Properties predicted by machine learning for materials that may not exist

When BaTmCuO3 (Cmcm) is calculated with ML-hybrid DFT (HSE06) (remark: 4f levels left out), the estimated Eg is 3.67 eV.